compound, symmetry, system, functional, remark, result
W4CdSe8, P6_3/mmc, (0001) slab, ML-RPBE, -, H adsorption energy (RPBE) 0.5 eV
Ca2NiCuN, P4/mmm, -, ML-HSE06, -, estimated band gap 0.0 eV
B4O3N2, Fdd2, -, ML-r2SCAN, -, optical permittivity ε_opt 2.8
Al4FeSr, Pmma, (1 0 1) slab, ML-r2SCAN, -, work function φ 3.3 eV
Nb2Pd6Ge, P-3m1, -, ML-r2SCAN, -, Drude plasma frequency 3.6 eV
Cs2AlIn4SbAs2, Pm, -, ML-r²SCAN+rVV10, -, shear modulus G 19 GPa
amorphous S47Y43Mg10 oxide, -, -, ML-HSE06, a learned potential made the glass, estimated Eg including tail states 5.6 eV
YSrBaSbO6, Pc, -, ML-HSE06, -, estimated band gap 5.8 eV
X2 oxyorthosilicate-structured Y2SiO5(−111) covered by Rh(111), -, -, ML-r²SCAN+rVV10 with HSE06 band edges, -, electron Schottky barrier 3.4 eV
C13H11CuNO4, Cc, -, ML-r²SCAN+rVV10, -, heat of formation -0.3 eV per atom
Th2Ti3Co3Sb2O18, Cc, -, ML-DD-RSH-CAM with spin-orbit coupling, -, estimated band gap 4.2 eV
"Ti3Al gate electrode on a-Al2O3, with 7 interfacial O atoms per nm²", -, -, ML-r2SCAN, a learned potential made the glass, work of separation W_sep without relaxation 2.4 J/m^2